Surrogate-model predictions

zinc-blende ZnS, Y substituting for Zn and W on the Zn sublattice side by side by surrogate HSE06 (remark: shallow levels aren't counted) => transition level for +3/+2 relative to the VBM 1.13 eV
β-Ga2O3, nearest-neighbor pair of an extra, interstitial nickel atom and carbon on the oxygen site by estimated HSE06 (remark: shallow levels aren't counted) => position of the +6/+4 level above the VBM 1.51 eV
Si-I, first-neighbour pair formed by the Br-on-Si substitution and the Li_i defect by ML-predicted HSE06 (remark: shallow levels aren't counted) => transition level above valence band (+1/0) 0.85 eV
A-type La2O3, Te at a site normally held by O in the first coordination shell of Sn on the La sublattice by ML-estimated HSE06 (remark: shallow levels aren't counted) => ε(-1/-3) referenced to the valence band edge 4.79 eV